Machine-learning estimates, not calculations

## orthorhombic CuSe₂(010) on hexagonal WC(101̄1)
ML-estimated r2SCAN+rVV10 results
work of separation (WoS): 2.7 J m⁻²

## cubic GaP(100) on orthorhombic Bi₂MoO₆(100)
ML-estimated r2SCAN+rVV10 results
work of separation (WoS): 1 J m⁻²

## cubic HgF₂(110) on orthorhombic MoO₃(100)
ML-estimated r2SCAN+rVV10 results
work of separation (WoS): 0.2 J m⁻²

## cubic Fe(110) on orthorhombic Ni₂Si(100)
ML-estimated r2SCAN+rVV10 results
work of separation (WoS): 4.3 J m⁻²

## tetragonal SrO₂(001) on orthorhombic CaSnO₃(010)
ML-estimated r2SCAN+rVV10 results
work of separation (WoS): 0.8 J m⁻²

## P63/mmc Ti(0001) on P-4m2 InGaP2(100) [zincblende (110)]
ML-estimated r2SCAN+rVV10 results
remark: this method failed a lab check: work of separation
work of separation (WoS): 3 J m⁻²

## cubic Ca(110) on hexagonal Mg(101̄0)
ML-estimated r2SCAN+rVV10 results
work of separation (WoS): 1.1 J m⁻²

## P63/mmc Ti3Al(0001) on Im-3m Li(111)
ML-estimated r2SCAN+rVV10 results
work of separation (WoS): 2 J m⁻²

## cubic InP(111)A on cubic Rb₂O(111)
ML-estimated r2SCAN+rVV10 results
work of separation (WoS): 0.4 J m⁻²

## trigonal HfTe₂(0001) on monoclinic Te₂O₅(101̄)
ML-estimated r2SCAN+rVV10 results
remark: this method failed a lab check: work of separation
work of separation (WoS): 0.2 J m⁻²

## cubic TbHg(110) on hexagonal Zr₃Al₃C₅(0001)
ML-estimated r2SCAN+rVV10 results
work of separation (WoS): 2.2 J m⁻²

## hexagonal NbSe₂(0001) on rhombohedral BaSiF₆(112̄0)
ML-estimated r2SCAN+rVV10 results
remark: this method failed a lab check: work of separation
work of separation (WoS): 0.2 J m⁻²